Values estimated by a neural network for possibly hypothetical materials (not first-principles results):

At the ML-r2SCAN meta-GGA level, Li3Se4 in #12 shows a TD of 228 K.
At the ML-r2SCAN meta-GGA level, Ca2Pd5Hf2 in #123 shows a TD of 232 K.
According to ML-r2SCAN meta-GGA, LaAgO3 in #57 has a TD of 368 K.
At the ML-r2SCAN meta-GGA level, Ga9Ni27As3Pd4 in Amm2 shows a TD of 401 K.
According to ML-r2SCAN meta-GGA, ZnPdGaAl in C2/m has a TD of 321 K.
At the ML-r2SCAN meta-GGA level, Y2ScCaTi in #123 shows a TD of 262 K.
According to ML-r2SCAN meta-GGA, YCu5Si3 in Pnma has a TD of 429 K.
At the ML-r2SCAN meta-GGA level, Zn3Al4 in #230 shows a TD of 335 K.